# Estimates from a network trained on simulations for real and hypothetical materials (not simulated directly)

ML-r²SCAN shifted to the HSE06 gap gives Th3Al2Zn3F24 (#166) a refractive index for 589 nm light polarised parallel to the c-axis of 1.48.

ML-r2SCAN meta-GGA gives GaSiO4 (#109) a Debye temperature T_D of 762 K.

ML-r2SCAN meta-GGA predicts that MgTi2Pd4Zn (R-3m) has an optical reflectivity R at 650 nm of 49.3 %.

ML-r2SCAN meta-GGA predicts that Ga18Ge8Bi3P2 (#187) has a C44 of 27.2 GPa.

ML-r²SCAN+U and HSE06 gives PbCr(BiO4)2 (P1) a max. polar LO freq. of 918 cm-1.

ML-r²SCAN+rVV10 and r²SCAN gives P2PoO6F2 (#147) a max. polar LO freq. of 1248 cm-1.

ML-r2SCAN meta-GGA gives Sr3LuAlO6 (R-3c) a DOS effective mass m*_DOS (holes) of 8.5 m0.

ML-r²SCAN + SOC gives Si16H10O10Zn2 (#5) a r²SCAN energy gap with spin-orbit interaction of 2.09 eV.

ML-r²SCAN+rVV10 gives Fm-3m Cu(100) covered by Pm-3m MgPd(110), fit 2 a contact potential difference (CPD) of -0.39 eV.

ML-r2SCAN meta-GGA predicts that Na2IrO3 (C2/m) has a C12 of 77 GPa.

ML-HSE06 + SOC predicts that the AlSb0.6875As0.3125/MgSe heterojunction (substrate: InP(110)) has a predicted band gap of the second layer of 3.60 eV.

ML-r2SCAN meta-GGA predicts that Pd9RhBi2 (P4/mmm) has a solar absorptivity of the opaque material of 33.4 %.

ML-r2SCAN meta-GGA gives Ni2Os8O15 (#15) a cell volume per atom of 11.0 A^3/atom.

ML-r²SCAN shifted to the HSE06 gap predicts that NiNp2O8 (C2/m) has an index of refraction n for 589 nm light of 2.50.

ML-r2SCAN meta-GGA gives LaZr2Cu (#99) a hydrostatic bulk modulus of 71 GPa.

ML-r2SCAN meta-GGA gives MnNi2Rh (#65) a ρλ along the worst axis of 9.6 ×10⁻¹⁶ Ω m².